Surrogate-model predictions

According to ML-estimated r2SCAN+rVV10, a Cmcm ScSi(111)/I4/mmm Pt2Si(101) stack has a work of separation of 2.68 J/m². At the ML-estimated r2SCAN+rVV10 level, Pnma La2TiO5(001) on F-43m ZnTe(110) shows a work of separation of 0.58 J/m². At the ML-estimated r2SCAN+rVV10 level, a P4/mmm FePd(101)/I4/mmm Pt2Si(112) stack shows a work of separation of 3.06 J/m². At the ML-estimated r2SCAN+rVV10 level, Fm-3m BaTe(100) on Pm-3m Sr3BiN(110) shows a work of separation of 0.46 J/m². According to ML-estimated r2SCAN+rVV10, P6222 TaGe2(10-11) on Cmce KO(111) (remark: this method failed a lab check: work of separation) has a work of separation of 0.55 J/m². At the ML-estimated r2SCAN+rVV10 level, P63/mmc Er(10-10) on Fm-3m Ca(110) shows a work of separation of 1.45 J/m². At the ML-estimated r2SCAN+rVV10 level, a Pm-3m MgAg(100)/P63/mmc Tm(10-11) stack shows a work of separation of 2.54 J/m². At the ML-estimated r2SCAN+rVV10 level, I4/mmm MoSi2(001) on Fm-3m InTe(100) shows a work of separation of 1.37 J/m². At the ML-estimated r2SCAN+rVV10 level, Im-3m V(100) on F-43m AlAs(100) (remark: this method failed a lab check: work of separation) shows a work of separation of 3 J/m². At the ML-estimated r2SCAN+rVV10 level, an I4/mmm MoSi2(101)/R-3 Y6WO12(10-11) stack (remark: this method failed a lab check: work of separation) shows a work of separation of 2.09 J/m². At the ML-estimated r2SCAN+rVV10 level, P4/mmm FePt(100) on Pm-3m TiRu(111) shows a work of separation of 4.76 J/m². At the ML-estimated r2SCAN+rVV10 level, an I4/mmm SnF4(001)/Fm-3m RbF(100) stack shows a work of separation of 0.2 J/m². At the ML-estimated r2SCAN+rVV10 level, Pm-3m PrHg(111) on P63/mmc Ti(0001) shows a work of separation of 2.61 J/m². At the ML-estimated r2SCAN+rVV10 level, a Pnnm CuSe2(010)/Pm-3n W(110) stack shows a work of separation of 3.72 J/m². According to ML-estimated r2SCAN+rVV10, P63/mmc MnTe(0001) on Pnma BaCu2Se2(100) has a work of separation of 0.88 J/m². At the ML-estimated r2SCAN+rVV10 level, Pm-3m NbIr3(110) on Pm-3m LaCd(111) shows a work of separation of 3.95 J/m². According to ML-estimated r2SCAN+rVV10, a Pnma NiGe(011)/C2/m Ca3V2O8(201) stack (remark: this method failed a lab check: work of separation) has a work of separation of 0.77 J/m². According to ML-estimated r2SCAN+rVV10, a Fm-3m Ir2P(110)/Pnma MoO3(100) stack (remark: this method failed a lab check: work of separation) has a work of separation of 0.99 J/m². According to ML-estimated r2SCAN+rVV10, a Fm-3m Cu(111)/P212121 GeF2(011) stack (remark: this method failed a lab check: work of separation) has a work of separation of 0.57 J/m². At the ML-estimated r2SCAN+rVV10 level, a Pm-3n Mo3Ge(100)/I4/mmm Sr4As2O(001) stack (remark: this method failed a lab check: work of separation) shows a work of separation of 2.11 J/m². At the ML-estimated r2SCAN+rVV10 level, a Pm-3m MgAg(100)/Pnma Pt2Ge3(001) stack shows a work of separation of 2.27 J/m². At the ML-estimated r2SCAN+rVV10 level, the interface between Ba(110) and Ca-terminated CaSnO3(010) (remark: this method failed a lab check: a work of adhesion's change between two substrates) shows a work of separation of 0.96 J/m². At the ML-estimated r2SCAN+rVV10 level, a Pm-3m ScRh3(110)/Fm-3m CaF2(111) stack (remark: this method failed a lab check: work of separation) shows a work of separation of 0.73 J/m². According to ML-estimated r2SCAN+rVV10, a Fm-3m DyH2(111)/P63/mmc MoS2(0001) stack (remark: this method failed a lab check: work of separation) has a work of separation of 1.07 J/m². At the ML-estimated r2SCAN+rVV10 level, C2/m Al2O3(100) on P4/nmm AgLaOS(001) shows a work of separation of 0.67 J/m². According to ML-estimated r2SCAN+rVV10, a R-3m PdCoO2(01-12)/P63/mmc NiSb(10-11) stack has a work of separation of 1.85 J/m². According to ML-estimated r2SCAN+rVV10, a P63/mmc Cr2AlC(10-10)/Pa-3 ZnSe2(110) stack (remark: this method failed a lab check: work of separation) has a work of separation of 1.55 J/m². According to ML-estimated r2SCAN+rVV10, an Im-3m Cr(110)/P4/nmm TaMoN(001) stack has a work of separation of 2.83 J/m². At the ML-estimated r2SCAN+rVV10 level, P63/mmc Ti(0001) on Fd-3m YNi2(111) shows a work of separation of 3.42 J/m². According to ML-estimated r2SCAN+rVV10, a Fm-3m Pd(111)/C2/c BiO2(11-1) stack (remark: this method failed a lab check: work of separation) has a work of separation of 1.52 J/m². At the ML-estimated r2SCAN+rVV10 level, an I4/mmm SrGa4(103)/P63/mmc Ti3SiC2(0001) stack shows a work of separation of 3.09 J/m². At the ML-estimated r2SCAN+rVV10 level, a P4/mmm K2PtCl4(001)/Fm-3m RbBr(100) stack shows a work of separation of 0.21 J/m².